Properties predicted by machine learning for materials that may not exist (not calculations)

At the ML-r2SCAN+rVV10 level, monoclinic K2HgCl4 (space group P2_1/m, no. 11) shows a predicted electronic band gap of 3.2 eV.
At the ML-r2SCAN+rVV10 level, rhombohedral Cs4U4Tl6Ge3S17 (space group R-3, no. 148) shows a hole effective mass of 16 m_0.